Surrogate-model predictions

ML-r2SCAN+rVV10 run on Fm-3m CoSi2(110)/Pnma CaTiO3(001) junction (remark: this method failed a lab check: work of separation) finished: W_sep = 1.82 J/m2
ML-r2SCAN+rVV10 run on P4/mmm Sr2Nb5O9(001)/P42/mnm MgSb2O6(100) junction (remark: this method failed a lab check: work of separation) finished: W_sep = 2.03 J/m2
ML-r2SCAN+rVV10 run on Pmmn Cu3Al(100) on Fd-3m LuIr2(111) finished: W_sep = 4.04 J/m2
ML-r2SCAN+rVV10 run on AgMg(110) on Mg-ended KMgF3(001) (cubic perovskite structure) (remark: this method failed a lab check: a work of adhesion's change between two substrates) finished: W_sep = 0.59 J/m2
ML-r2SCAN+rVV10 run on Pnma Cr3C(010)/R-3c InF3(01-12) junction (remark: this method failed a lab check: work of separation) finished: W_sep = 2.26 J/m2
ML-r2SCAN+rVV10 run on Fm-3m PtIn2(110)/I4/mcm Zr2Ni(110) junction finished: W_sep = 2.84 J/m2
ML-r2SCAN+rVV10 run on Immm RbO(001) on R-3 BaSnF6(01-12) finished: W_sep = 0.44 J/m2
ML-r2SCAN+rVV10 run on Pnma Co2Si(100)/Pnma Ni2Si(100) junction finished: W_sep = 5.92 J/m2
ML-r2SCAN+rVV10 run on I-42d CuAlS2(103) on I4/mmm Ba4Sb2O(101) finished: W_sep = 1.53 J/m2
ML-r2SCAN+rVV10 run on P3221 SiO2(10-10)/Cmcm KCuO2(110) junction finished: W_sep = 0.56 J/m2
ML-r2SCAN+rVV10 run on P63/mmc BaAgP(10-12)/P21212 As2SO6(001) junction finished: W_sep = 0.76 J/m2
ML-r2SCAN+rVV10 run on P63/mmc Hf3Al3C5(0001)/Pm-3m RuAl(110) junction finished: W_sep = 3.62 J/m2
ML-r2SCAN+rVV10 run on Pm-3m ZrRh3(110) on P4/nmm SnO(001) (remark: this method failed a lab check: work of separation) finished: W_sep = 2.17 J/m2
ML-r2SCAN+rVV10 run on Pm-3m ScPt(110)/Fm-3m NaBr(110) junction (remark: this method failed a lab check: work of separation) finished: W_sep = 0.65 J/m2
ML-r2SCAN+rVV10 run on C2/c Pd5B2(100)/Fd-3m Si(110) junction (remark: this method failed a lab check: work of separation) finished: W_sep = 3.13 J/m2
ML-r2SCAN+rVV10 run on P4132 Mo3Al2C(100)/R-3m Sr2NI(0001) junction (remark: this method failed a lab check: work of separation) finished: W_sep = 0.56 J/m2